Surrogate-model predictions

Compound & Theory & Work of separation [J/m²] \\
\hline
monoclinic TiO(201) deposited on cubic ScSb(100) & ML-predicted r²SCAN+rVV10 & 1.78 \\
hexagonal Pd2Si(11-21) deposited on tetragonal TiSb2(112) & ML-predicted r²SCAN+rVV10 & 2.03 \\
L12 Ni3Si(100) deposited on rhombohedral LaCuO3(01-12) & ML-predicted r²SCAN+rVV10 & 3.92 \\
cubic MgRh2O4(111) deposited on hexagonal Ba4Ta2O9(0001) & ML-predicted r²SCAN+rVV10 & 1.87 \\